Estimates, from a fitted model

Columns: ML-estimated refractive index; ML-estimated linear thermal expansion coefficient [10⁻⁶/K]; ML-estimated Vickers hardness [HV]; ML-estimated band-gap energy [eV]
Pb2Ta2O6F is 2.33 9.3 539 3.34
KYb2CdBr3Cl6 is 1.71 22.5 110 3.45
SrAl2(GeO4)2 is 1.63 5.3 648 5.65
Na2MgH12S2O14 is 1.47 26.2 129 7.15
Ba(OH)Br·4H2O is 1.59 26.3 87 5.41
Sr3PbWO8 is 2.12 11.4 535 2.80
Cd5B3BrO9 is 1.88 11.2 476 3.30
KTiCrO4 is 2.03 11.2 793 2.06
Tl2Co2(SeO4)3 is 1.87 19.0 287 3.05
CdBr4F6 is 1.76 31.4 111 2.91
Na5MnSiCl3O5 is 1.60 20.9 229 3.07
RbSi2As0.45P2.55O12 is 1.58 11.2 796 6.75
Sr2YbTaO6 is 1.94 8.0 897 3.96
NiPH7N2O4 is 1.61 19.9 206 4.27
Y2Zn4Si3O13 is 1.77 6.2 813 5.16
SrTa2SiS8 is 2.62 10.7 353 2.15
In1.71Ir0.29O3 is 2.21 9.1 912 2.39
Tm2Zr2S2O5 is 2.27 7.4 841 3.21
Mg2Te2P2O11 [P21/m, monoclinic] is 1.79 11.8 564 4.89
K12Mn2Mo3S14 is 2.08 24.6 156 1.67
FH4NiO5P is 1.55 16.8 319 5.00
NaZn4SbO7 is 1.92 11.8 584 3.22
CaSi2(MnCl4)2 is 1.78 20.6 139 4.02
Cd0.09Zn0.91O [Fm-3m, cubic] is 2.06 10.5 494 3.37